According to ML-DFT-r2SCAN, Ba2Sc2Te2O11 (space group P21/m) has a mean electron effective mass of 0.79 electron masses.